# A fitted model's guesses for materials that may not exist (not simulated directly)

- YTi₁₆V₃Ni₁₂ [R3̄m, no. 166]: ML-r2SCAN G 63 GPa
- Ba₄V₃Co₂Au₅O₁₆ [P1̄, no. 2]: ML-r²SCAN+U G 22 GPa
- Y₅Ti₄O₁₀ [P1, no. 1]: ML-r2SCAN G 77 GPa
- CsPd₂Co₃ [Cmmm, no. 65]: ML-r²SCAN+rVV10 G 25 GPa
- IrSnBi [F4̄3m, no. 216]: ML-r2SCAN G 27 GPa
- Zr₄In₃GePd₄ [P6₃/mmc, no. 194]: ML-PBEsol G 53 GPa
- Mg2Zn2As [R-3m]: ML-r2SCAN G 22 GPa
- CoCrV4O12 [P1]: ML-r²SCAN+U G 37 GPa
- HgZnAs4 [P1]: ML-r²SCAN+rVV10 G 26 GPa
- Pd₂ZrTe₂ [R3̄m, no. 166]: ML-r2SCAN G 19 GPa
- Y₂GaCo₃Pt₈ [C222₁, no. 20]: ML-r²SCAN+rVV10 G 69 GPa
- Sr₂Zn₂O₅ [Pna2₁, no. 33]: ML-r2SCAN G 32 GPa
- Mn₅SnO₈ [P1, no. 1]: ML-HSE06 G 49 GPa
- SrCu3As2 [C2/m]: ML-r²SCAN+rVV10 G 35 GPa
- Mg₂TiFe₃IrPd₃ [P1̄, no. 2]: ML-r2SCAN G 52 GPa
- InHf6N4 [Cmcm]: ML-r2SCAN G 111 GPa
- Li3Ca6ScAlSb4P3 [I-4]: ML-r2SCAN G 33 GPa
- Zr₆RuSi₂ [P6̄2m, no. 189]: ML-r2SCAN G 55 GPa
- Y₁₆AlSi₁₁ [P4̄, no. 81]: ML-r2SCAN G 44 GPa
- Sr₃Mg₂In₃ [Immm, no. 71]: ML-r2SCAN G 20 GPa
- β-K2SO4-type Rb₂ZnBr₄: ML-r2SCAN G 5 GPa
- EuRu₂P₂ [I4mm, no. 107]: ML-r2SCAN G 62 GPa
- SmIr₂Pt₂ [Fddd, no. 70]: ML-r2SCAN G 69 GPa
- Dy3MgIn [Cmcm]: ML-r2SCAN G 31 GPa
- Sc₃TaZnSbAsO₁₃ [P1̄, no. 2]: ML-r2SCAN G 87 GPa
- Y2Hf3Re3Ge6N7 [P21/c]: ML-r2SCAN G 111 GPa
- Al₂NSi₆ [Cccm, no. 66]: ML-r2SCAN G 56 GPa
- Ti₂In₅Ge [P4̄m2, no. 115]: ML-PBEsol G 50 GPa
- Pd₂Mo₃O₈ [P4₃32, no. 212]: ML-r²SCAN+U G 33 GPa
- C₁₃H₁₄N₆O₃ [P1̄, no. 2]: ML-r²SCAN+rVV10 G 6 GPa
- Pd₃VTe₈ [C2/m, no. 12]: ML-r²SCAN+rVV10 G 23 GPa
- K₂NiPt₃O₆ [R3̄m, no. 166]: ML-r2SCAN G 39 GPa